Estimates from a network trained on simulations for real and hypothetical materials

ML-r²SCAN predicts that sulfur dissolved at low concentration in elemental ruthenium [P63/mmc] has a solution enthalpy referenced to the pure solute element of 1.65 eV. ML-r²SCAN predicts that molybdenum dissolved at low concentration in bcc elemental tantalum has a solution enthalpy referenced to the pure solute element of -0.34 eV. ML-r²SCAN gives manganese dissolved at low concentration in metallic rhodium a solution enthalpy referenced to the pure solute element of -0.84 eV. ML-r2SCAN+rVV10 predicts that a dilute Ba solute in Bi [C2/m] has a solution enthalpy referenced to the pure solute element of -1.81 eV. ML-r2SCAN+rVV10 predicts that a dilute Mn solute in C [P63/mmc] has a solution enthalpy referenced to the pure solute element of 5.04 eV. ML-r²SCAN predicts that manganese dissolved at low concentration in molybdenum has a solution enthalpy referenced to the pure solute element of 0.24 eV. ML-r²SCAN gives vanadium dissolved at low concentration in aluminium a solution enthalpy referenced to the pure solute element of -0.74 eV. ML-r²SCAN predicts that indium dissolved at low concentration in arsenic [P63/mmc] has a solution enthalpy referenced to the pure solute element of 0.41 eV. ML-r²SCAN predicts that cobalt dissolved at low concentration in hafnium metal [P63/mmc] has a solution enthalpy referenced to the pure solute element of 1.07 eV. ML-r²SCAN gives silicon dissolved at low concentration in wolfram [P63/mmc] a solution enthalpy referenced to the pure solute element of 0.40 eV. ML-r²SCAN predicts that a dilute In solute in Cu [P63/mmc] has a solution enthalpy referenced to the pure solute element of 0.30 eV. ML-r²SCAN gives zirconium dissolved at low concentration in elemental tin [I41/amd] a solution enthalpy referenced to the pure solute element of 0.24 eV. ML-r²SCAN gives a dilute Si solute in Au [Fm-3m] a solution enthalpy referenced to the pure solute element of 0.98 eV. ML-r²SCAN predicts that yttrium dissolved at low concentration in alpha-elemental chromium has a solution enthalpy referenced to the pure solute element of 3.23 eV. ML-r²SCAN gives antimony dissolved at low concentration in platinum a solution enthalpy referenced to the pure solute element of -0.57 eV. ML-r²SCAN gives zinc dissolved at low concentration in metallic silver a solution enthalpy referenced to the pure solute element of -0.06 eV. ML-r²SCAN gives molybdenum dissolved at low concentration in beta-calcium metal a solution enthalpy referenced to the pure solute element of 1.84 eV.